Machine-learning estimates, not calculations

- bcc W(110)/ZnSe(110) junction: estimated r2SCAN+rVV10 (remark: this method failed a lab check: work of separation) work of separation (WoS) 2.14 J/m²
- Pm-3m LaMg(100) on F-43m GaAs(110): estimated r2SCAN+rVV10 (remark: this method failed a lab check: work of separation) work of separation (WoS) 2.04 J/m²
- MgMoO4(010)/GaGeTe(0001) junction: estimated r2SCAN+rVV10 work of separation (WoS) 0.21 J/m²
- TaP(001)/AlNbO4(20-1) junction: estimated r2SCAN+rVV10 (remark: this method failed a lab check: work of separation) work of separation (WoS) 1.57 J/m²
- Ti6Ge5(010)/Ir3Si(001) junction: estimated r2SCAN+rVV10 work of separation (WoS) 4.67 J/m²
- ZrSi2(010)/Ca2Si(001) junction: estimated r2SCAN+rVV10 (remark: this method failed a lab check: work of separation) work of separation (WoS) 1.7 J/m²
- YSe(100)/AgAlSe2(110) junction: estimated r2SCAN+rVV10 (remark: this method failed a lab check: work of separation) work of separation (WoS) 0.9 J/m²
- Sr3V2O8(01-12)/tetragonal ZrO2(001) junction: estimated r2SCAN+rVV10 work of separation (WoS) 0.98 J/m²